Output of a DFT surrogate for known or invented materials (not first-principles results)

compound; space group; theory; remark; κ_min [W/m·K]
rhombohedral SrTiF6; R-3m; ML-r²SCAN; -; 1.05
rhombohedral Zr2Ti3W; R-3m; ML-r²SCAN; probably metallic, and in good metals electrons carry most of the heat; 0.710
tetragonal MgZn4Fe11Ni2O24; I41/a; ML-r2SCAN+U; -; 1.71
hexagonal Y3RuIn3Ge2; P-62m; ML-r²SCAN; probably metallic, and in good metals electrons carry most of the heat; 0.731
Sc3InNi10Pt6Rh2; P4/mmm; ML-r²SCAN; probably metallic, and in good metals electrons carry most of the heat; 1.01
trigonal K3Rh3NpS8; P-3m1; ML-r²SCAN; -; 0.668
ZrAl6Zn2Ni3; I4/mmm; ML-r²SCAN; probably metallic, and in good metals electrons carry most of the heat; 1.32
orthorhombic Sc4Ti2Al6Ni2RhAu3; Imm2; ML-r²SCAN; probably metallic, and in good metals electrons carry most of the heat; 0.96
monoclinic La2GaN3; C2/c; ML-r²SCAN; -; 1.04
hexagonal HfNi4Ca; P-6m2; ML-r²SCAN; probably metallic, and in good metals electrons carry most of the heat; 0.95
tetragonal HoBa2; P4/nmm; ML-r²SCAN; probably metallic, and in good metals electrons carry most of the heat; 0.205
orthorhombic Sc4Bi3V; Cmmm; ML-r2SCAN+rVV10; probably metallic, and in good metals electrons carry most of the heat; 0.553
CaCo2B2N; I4/mmm; ML-r²SCAN; probably metallic, and in good metals electrons carry most of the heat; 1.85
tetragonal YNiZnGa2; I-4m2; ML-r²SCAN; probably metallic, and in good metals electrons carry most of the heat; 0.788
orthorhombic Ba2AgCuAl4; Amm2; ML-r²SCAN; probably metallic, and in good metals electrons carry most of the heat; 0.600
cubic La3Na3Sb4; I-43d; ML-r2SCAN+rVV10; -; 0.488
triclinic Pt4Zn2PdSn; P1; ML-r²SCAN; probably metallic, and in good metals electrons carry most of the heat; 0.712
triclinic ScMg2In3; P-1; ML-r²SCAN; probably metallic, and in good metals electrons carry most of the heat; 0.581
Hf2CoLa; P4/mmm; ML-r²SCAN; probably metallic, and in good metals electrons carry most of the heat; 0.538
orthorhombic LiCu2GaTi2O8; Imm2; ML-r2SCAN+U; -; 1.70
tetragonal Pd5Mg2; I4/mmm; ML-r²SCAN; probably metallic, and in good metals electrons carry most of the heat; 0.829
triclinic Mg10V3Zn6GaAu2; P1; ML-r²SCAN; probably metallic, and in good metals electrons carry most of the heat; 0.83
cubic TiRuRhAl; F-43m; ML-r²SCAN; probably metallic, and in good metals electrons carry most of the heat; 1.46
triclinic NbNiSbTeWO10; P-1; ML-r2SCAN+U; -; 1.03
monoclinic Y2PtSn3; Cm; ML-r²SCAN; probably metallic, and in good metals electrons carry most of the heat; 0.460
La2AlGe; Amm2; ML-r²SCAN; probably metallic, and in good metals electrons carry most of the heat; 0.574
YRhIn5; P4/mmm; ML-r²SCAN; probably metallic, and in good metals electrons carry most of the heat; 0.587
YAl7Se4S8; P21/m; ML-r²SCAN; -; 0.605
monoclinic CaV2PoO8; C2/m; ML-r²SCAN; -; 0.90
trigonal Hf2ZrGe3; P3; ML-r²SCAN; probably metallic, and in good metals electrons carry most of the heat; 0.785
ScZn2Al; Cc; ML-r²SCAN; probably metallic, and in good metals electrons carry most of the heat; 1.02
tetragonal La2GaSi6AgIr4; P4/nmm; ML-r²SCAN; probably metallic, and in good metals electrons carry most of the heat; 0.823